Learned estimates of DFT results (not calculations):

Q: What does ML-r2SCAN with HSE06's shift give for amorphous Se₀.₇₂Ge₀.₁₇Ca₀.₁₁ (remark: a learned potential made the glass; this method failed a lab check)?
A: The predicted optical band gap E_g from the Tauc plot is 1.84 eV.

Q: What does ML-r2SCAN with HSE06's shift give for amorphous Zr₀.₆₅Si₀.₂₁Ti₀.₁₄Ox (remark: a learned potential made the glass; this method failed a lab check)?
A: The predicted optical band gap E_g from the Tauc plot is 4.54 eV.

Q: What does ML-r2SCAN with HSE06's shift give for amorphous Al68Nb32 oxide (remark: a learned potential made the glass; this method failed a lab check)?
A: The predicted optical band gap E_g from the Tauc plot is 4.40 eV.

Task: estimate the ML-r2SCAN with HSE06's shift result for amorphous Si₀.₃₇Ti₀.₃₂B₀.₃₁O₁.₈₅ (remark: a learned potential made the glass; this method failed a lab check).
Answer: predicted optical band gap E_g from the Tauc plot 4.68 eV

Q: What does ML-r2SCAN with HSE06's shift give for amorphous Ge₀.₄₁Sb₀.₃S₀.₁₉Te₀.₁ (remark: a learned potential made the glass; this method failed a lab check)?
A: The predicted optical band gap E_g from the Tauc plot is 0.32 eV.

Task: estimate the ML-r2SCAN with HSE06's shift result for amorphous Hf₀.₉₆Al₀.₀₄Ox (remark: a learned potential made the glass; this method failed a lab check).
Answer: predicted optical band gap E_g from the Tauc plot 5.48 eV

Q: What does ML-r2SCAN with HSE06's shift give for amorphous Si74Al13B7Ge6 oxide (remark: a learned potential made the glass; this method failed a lab check)?
A: The predicted optical band gap E_g from the Tauc plot is 6.35 eV.

Task: estimate the ML-r2SCAN with HSE06's shift result for non-crystalline HfAlZrOx (Hf:Al:Zr = 75:14:11) (remark: a learned potential made the glass; this method failed a lab check).
Answer: predicted optical band gap E_g from the Tauc plot 5.43 eV

Task: estimate the ML-r2SCAN with HSE06's shift result for amorphous S₀.₈₆Ga₀.₀₈Sb₀.₀₆ (remark: a learned potential made the glass; this method failed a lab check).
Answer: predicted optical band gap E_g from the Tauc plot 1.96 eV

Task: estimate the ML-r2SCAN with HSE06's shift result for amorphous Ga₀.₄₅Y₀.₄₃Si₀.₁₂O₁.₅₆ (remark: a learned potential made the glass; this method failed a lab check).
Answer: predicted optical band gap E_g from the Tauc plot 4.68 eV

Q: What does ML-r2SCAN with HSE06's shift give for amorphous Si66Zn34 oxynitride with 73% N (remark: a learned potential made the glass; this method failed a lab check)?
A: The predicted optical band gap E_g from the Tauc plot is 3.83 eV.

Q: What does ML-r2SCAN with HSE06's shift give for amorphous Ge₀.₅₉Sb₀.₄₁ (remark: a learned potential made the glass; this method failed a lab check)?
A: The predicted optical band gap E_g from the Tauc plot is 0.27 eV.

Task: estimate the ML-r2SCAN with HSE06's shift result for amorphous Hf61Mo39 oxynitride with 8% N (remark: a learned potential made the glass; this method failed a lab check).
Answer: predicted optical band gap E_g from the Tauc plot 3.66 eV

Task: estimate the ML-r2SCAN with HSE06's shift result for amorphous Zr₀.₄₁Hf₀.₃₉Y₀.₂O₁.₉ (remark: a learned potential made the glass; this method failed a lab check).
Answer: predicted optical band gap E_g from the Tauc plot 5.25 eV

Task: estimate the ML-r2SCAN with HSE06's shift result for amorphous Si₀.₈₃Ti₀.₀₉Ta₀.₀₈Ox (remark: a learned potential made the glass; this method failed a lab check).
Answer: predicted optical band gap E_g from the Tauc plot 5.13 eV

Q: What does ML-r2SCAN with HSE06's shift give for amorphous Ge₀.₅₃Bi₀.₄₇ (remark: a learned potential made the glass; this method failed a lab check)?
A: The predicted optical band gap E_g from the Tauc plot is 0.48 eV.